Approximate values: calculated results with some random noise added.

For Be incorporated on Ge or Si sites at the boundary between the Ge layer and the underlying Si(111) (impurity sheet density 1.95×10¹⁴ cm⁻²), the dopant segregation energy (interface minus Si bulk) at the approximate hybrid DFT (HSE06) level of theory is -1.29 eV.
Turning to Cu as an interstitial at the interface of In0.5Al0.5As on InP(001) (1.43×10¹⁴ per cm²), the approximate DFT (r2SCAN) interfacial segregation energy relative to bulk In0.5Al0.5As amounts to about -0.07 eV.
We report the approximate hybrid DFT (HSE06) interfacial segregation energy relative to bulk GaAs for substitutional Cd on the Ga or In site at the In0.25Ga0.75As/GaAs(001) heterointerface (impurity sheet density 1.56×10¹⁴ cm⁻²) as about -0.24 eV.
[approximate DFT (r2SCAN)] The interfacial segregation energy relative to bulk In0.5Ga0.5As for substitutional Sn on the Ga or In site at the In0.5Ga0.5As/InP(001) heterointerface (impurity sheet density 0.72×10¹⁴ cm⁻²) is about 0.10 eV.
System: substitutional Mn on the Ga or In site at the In0.5Ga0.5As/InP(001) heterointerface (impurity sheet density 1.43×10¹⁴ cm⁻²); functional: approximate DFT (r2SCAN); interfacial segregation energy relative to bulk InP: about -0.08 eV.
Based on approximate hybrid DFT (HSE06), the interfacial segregation energy relative to bulk Si0.75Ge0.25 for the Si0.75Ge0.25/Si(110) heterostructure with an interfacial Ge or Si atom replaced by Se (impurity sheet density 1.19×10¹⁴ cm⁻²) (remark: the alloy is an ordered stand-in) is estimated at 0.0 eV.
In the approximate DFT (r2SCAN) description of an interstitial hydrogen impurity at the film-substrate interface of Si0.75Ge0.25 on Si(001) (impurity sheet density 1.69×10¹⁴ cm⁻²) (remark: the alloy is an ordered stand-in), the dopant segregation energy (interface minus Si bulk) is about 0.0 eV.
